SiSe3 (space group P41) / ML-r2SCAN+rVV10 / predicted min. direct gap 1.9 eV
Zn4ScSr (space group P6/mmm) / ML-r2SCAN meta-GGA / reflectivity at 633 nm 53 %